A fitted model's guesses for possibly hypothetical materials (not simulated directly):

Formula  Symmetry  Method  Remark  Result
Ge/In0.3125Ga0.6875As0.6875Sb0.3125 on Si(001)  -  ML-HSE06+SOC  this method failed a lab check  valence band offset of Ge with respect to In0.3125Ga0.6875As0.6875Sb0.3125 0.00 eV
Bi3InLa2Rb6Te12  #12  ML-r2SCAN  -  clamped-ion permittivity ε∞ computed with the r2SCAN functional 7.88